Estimates, from a fitted model

Columns: ML-estimated band gap [eV]; ML-estimated volume per atom [Å³/atom]; ML-estimated melting point [K]; ML-estimated Debye temperature [K]
BaCdSnSe4 | 2.2 31 1198 170
KMg(SeO3)2 | 5.3 14.8 931 330
Ba2LaAlTe5 | 1.5 36 1436 170
Bi2Se2.8S0.2 | 0.51 28 959 170
LaV6Se8 [R-3] | 0.12 19.2 1755 300
FeTa0.95Er0.05S4 | 0.9 18.9 1373 270
S0.7Se0.3 | 2.3 26 392 160
Cs2AgBi0.09Sb0.91Br6 | 2.1 36 802 140
Ce2Te4MoO14 | 2.8 15.1 1205 290
BaZnGaBiSe5 | 1.9 27 1174 200
TbNb2BiO8 [I41/amd] | 3.3 13.5 1707 360
ZnCrO4 | 2.3 12.5 1098 430
Ca3P1.5As0.5O8 | 6.1 12.5 1829 520
NaSbO2 | 2.8 15.9 951 290
Sn0.12Pb0.88Se | 0.09 29 1265 170
Eu0.59Gd0.41ScO3 | 3.4 12.6 2308 480
Sn0.2Te0.35Pb0.65Se0.8 | 0.30 30 991 160
In4BP3S15 | 3.2 24 1005 230
Zn0.92Co0.08I2 [I41/acd] | 3.4 36 723 130
Mg10P8 | 1.6 21 1604 440
TlCd2(OH)7 | 3.5 10.0 731 290
P0.23InAs0.77 | 0.58 27 1181 250
HgZrSe3 | 1.1 25 1244 180
Sr1.88Ca0.12Sb | 0.52 36 1691 210